At the ML-r2SCAN+rVV10 level, IPTi [Pmmn] (remark: without LO-TO splitting) shows a highest-frequency Γ mode without LO–TO splitting of 391 cm-1. At the ML-r²SCAN level, the bismuth aluminum telluride BiAl2Te4 [P21] (T = 300 K) shows a kL (no isotope scattering) of 1.26 W m⁻¹ K⁻¹. At the ML-HSE06 + spin-orbit coupling level, ZnCdSe (Zn content 37.5%)/Hg0.125Zn0.5625Cd0.1875Mg0.125Se on InP(001) (remark: this method failed a lab check) shows a valence band offset Ev(Zn0.375Cd0.625Se) − Ev(Hg0.125Zn0.5625Cd0.1875Mg0.125Se) of 0.00 eV. At the ML-r2SCAN with HSE06 band edges level, Cl substituting for O (Cl_O) in lutetium bismuth oxide LuBiO3 [C2/c] (under the most favorable growth conditions for the defect) (remark: further charges may be stable) shows a formation energy for EF in the middle of the band gap of 1.54 eV. At the ML-r2SCAN and r2SCAN+rVV10 level, AsCa3Sb [I-43d] shows an εs of 18.2. At the ML-r²SCAN level, NiIrSi2 [P4mm] shows a plasma frequency of 4.55 eV. According to ML-r2SCAN with HSE06's shift, LaWOx glass (La:W = 83:17) (remark: a learned potential made the glass; this method failed a lab check) has a predicted Tauc gap of 4.38 eV. According to ML-r²SCAN, the Ga-Ni-Al compound Ga2NiAl [P4mm] has a G of 43.1 GPa. At the ML-r²SCAN level, the La-Ga-Ag-Ru compound La9Ga4Ag2Ru3 [P4/mmm] shows a G of 23.2 GPa. At the ML-r2SCAN+rVV10 level, amorphous Ga54Si37W9 oxide (remark: a learned potential made the glass) shows a Young's modulus of elasticity of 65 GPa. According to ML-r2SCAN+rVV10, CuLaSeTe [P3m1] has an electron band mass of 0.80 m0. At the ML-HSE06 level, O14Si4SrTa2 [Pc] (remark: without LO-TO splitting) shows a highest-frequency Γ mode without LO–TO splitting of 1188 cm-1. According to ML-r2SCAN+rVV10, Lu-Si-O-N glass (cation ratio Lu:Si = 54:46, N/(N+O) = 0.22) (remark: a learned potential made the glass) has an energy of formation from the elements of -2.95 eV/atom. At the ML-HSE06 level, Nb on Ga's site in InGa2N3 [Cmc21] (remark: further charges may be stable) shows a (0/+) defect level above the top of the valence band of 2.16 eV. According to ML-r²SCAN, S dissolved in Ni at 750 K has a segregation free energy at grain boundaries (ΔF_seg) of -1.21 eV. According to ML-HSE06, Cs2OTe2 [Cc] has an enthalpy of formation of -1.06 eV/atom. At the ML-r2SCAN+rVV10 level, Cd(0001) on LaScO3(001) (orthorhombic perovskite structure) (remark: this method failed a lab check) shows a work of interfacial separation per unit area of 0.68 J/m2. At the ML-r²SCAN level, the Zr-Ru-Al compound Zr3RuAl2 [P4/mmm] shows an enthalpy of formation of -0.49 eV/atom. According to ML-r²SCAN, the Y-Pt-Au compound Y5Pt2Au [I4/mcm] has a predicted bandgap of 0.00 eV. At the ML-r²SCAN level, the Hg-Ir-Sn compound Hg2IrSn2 [C2/m] shows a plasma frequency of 4.62 eV. According to ML-GW (G₀W₀@r2SCAN), AgCe3Mg2S10Ti [P-1] has a predicted bandgap of 0.80 eV. According to ML-r2SCAN with HSE06 band edges, a film of Ti2Ga on ZnO (0001) (remark: this method failed a lab check) has an n-type barrier height of -0.71 eV. At the ML-r²SCAN level, the calcium thorium phosphide Ca2Th4P5 [R-3m] shows a predicted bandgap of 0.00 eV. At the ML-r2SCAN+rVV10 level, Br5GaI5InSr4 [P21/c] shows an electron band mass of 1.09 m0. At the ML-HSE06 level, Co on Rh's site in RhSbS3 [Pnma] (remark: further charges may be stable) shows a (-/0) defect level above the top of the valence band of 0.80 eV. According to ML-r²SCAN, a (130) slab of Re-Be compound Re2Be3 [Cmcm] has a work function φ of 4.89 eV. At the ML-r2SCAN+rVV10 level, a film of V2MoO8 (010) [Cmm2] on KBr (100) [Fm-3m] (remark: this method failed a lab check) shows an interface separation energy of 0.36 J/m2. At the ML-r2SCAN+rVV10 level, AlAsGa2Se3 [Cm] shows a direction-averaged phonon thermal conductivity of the isotopically pure crystal at 300 K from the Boltzmann transport equation with r2SCAN of 10.3 W m⁻¹ K⁻¹. According to ML-r2SCAN+rVV10, W0.72Nb0.19La0.09Ox glass (remark: a learned potential made the glass) has an energy of formation from the elements of -2.44 eV/atom. According to ML-HSE06, calcium metaniobate [P-31m] has an electronic part of the relative permittivity (εel) of 4.03. According to ML-r²SCAN, the Mg-Ni compound Mg8Ni [I4/mmm] has a G of 22.8 GPa. According to ML-r2SCAN+rVV10, Li2Mg3ZnAg6Cl16 [R3m] has an electron band mass of 0.42 m0.